Provenance: each value below was estimated by a machine-learned model emulating the named method, and none was calculated or measured. Some random noise has been added.

We consider the K (110)/B-terminated Ta₂B (001) (CuAl2 type) boundary decorated with 4.5 atoms/nm² of Cr (remark: this method has passed no lab check, and failed one on pairs that react), for which the ML-estimated r2SCAN+rVV10 work of separation after relaxation is 1.2 J/m2.
The entry for Sb (0001) in contact with MoO₂ (010) (tugarinovite type) across an interface containing O at a dose of 8.4e14 cm^-2 (remark: not checked against measurements) records the ML-estimated DFT-r2SCAN work of separation (relaxed separated slabs minus the joined interface, per unit area, with the impurity on its preferred side) as 0.2 J/m2.
According to ML-estimated DFT-r2SCAN, the relaxed interfacial work of separation for an interface holding S impurities at 1.2e15 cm⁻² between La (111) and Al-terminated Ti₃AlC₂ (0001) (312 MAX type) (remark: not checked against measurements) equals 0.0 J/m2.
Our ML-estimated DFT-r2SCAN estimate of the relaxed work of separation (impurity left on the energetically preferred surface) for TiN (001) deposited over 6.3 atoms of N per square nanometre on WC-terminated W₂C (110) (ζ-Fe2N type) (remark: not checked against measurements) is 0.9 J/m2.
The ML-estimated r2SCAN+rVV10 prediction for the relaxed adhesion energy (work per area to split the interface, minimized over which surface keeps the impurity) of the Cu (111)/Ta-terminated TaN (0001) (tungsten carbide structure) boundary decorated with 5.8e14 atoms/cm² of Cl (remark: this method has passed no lab check, and failed one on pairs that react) is 0.37 J/m2.
Based on ML-estimated r2SCAN+rVV10, the work of separation for Be (0001) on KBr (110) (rock salt type) with a sheet density of 4.4e14 Zr atoms per cm² between them (remark: this method failed a lab check: a work of adhesion's change between two substrates) is estimated at 0.6 J/m2.
For Au (111) on TiSi₂ (001) (C49 structure) with 13.5 atoms/nm² of S where the two meet (remark: this method has passed no lab check, and failed one on pairs that react), the work of separation (relaxed separated slabs minus the joined interface, per unit area, with the impurity on its preferred side) expected from ML-estimated r2SCAN+rVV10 is 0.6 J/m2.
Our ML-estimated DFT-r2SCAN estimate of the relaxed adhesion energy (work per area to split the interface, minimized over which surface keeps the impurity) for the Ba (110)/Ni₂Si (100) (Co2Si type) interface with Cl at an areal density of 7.7 nm^-2 (remark: not checked against measurements) is 1.59 J/m2.
At the ML-estimated DFT-r2SCAN level, the relaxed work of adhesion for the Na (110)/Sc₂O₃ (110) (bixbyite type) stack with 1.0e15 atoms/cm² of Si between the layers (remark: not checked against measurements) is 0.7 J/m2.
The ML-estimated DFT-r2SCAN relaxed adhesion energy (work per area to split the interface, minimized over which surface keeps the impurity) for the K (110)/TiN (110) (rock salt type) interface with a sheet density of 3.5e14 S atoms per cm² (remark: not checked against measurements) is 1.1 J/m2.
Entry for RuSi (110) (caesium chloride type) covered first with 1.4e15 C atoms per square centimetre and then with In (101) (remark: not checked against measurements): ML-estimated DFT-r2SCAN film-substrate work of separation (including relaxation, with the impurity remaining on the surface where it is more stable) = 0.6 J/m2.
The interfacial work of separation for the Fe (110)/NiGe (011) (MnP type) junction incorporating N at 4.7 atoms per nm² (remark: this method has passed no lab check, and failed one on pairs that react), according to ML-estimated r2SCAN+rVV10, is 2.4 J/m2.
Method: ML-estimated r2SCAN+rVV10; property: interfacial work of separation (both surfaces relaxed, impurity retained by the one that binds it more strongly); structure: Al (001) bonded to LaScO₃ (100) (orthorhombic perovskite type) with N at 7.7 atoms per nm² in between (remark: this method failed a lab check: a work of adhesion's change between two substrates); value: 2.17 J/m2.
In ML-estimated DFT-r2SCAN, the relaxed work of separation associated with Al (001) deposited over a sheet density of 3.2e14 B atoms per cm² on TiSi₂ (001) (C49 structure) (remark: not checked against measurements) is 1.82 J/m2.
Turning to the Pb (001)/LaB₆ (111) (calcium hexaboride type) stack with S impurities at 1.3e15 cm⁻² between the layers (remark: this method has passed no lab check, and failed one on pairs that react), the ML-estimated r2SCAN+rVV10 interfacial work of separation amounts to 1.03 J/m2.
